# Learned estimates of DFT results for materials that may not exist

formula; space group; system; method; remark; E_f(q = 0, E_F = E_VBM) [eV]
magnesium silicon nitride (MgSiN2); Pna2_1; antisite N on the Si sublattice (N(Si)), in the growth that favours it most; ML-r2SCAN with HSE06 band edges; further charges may be stable; 8.3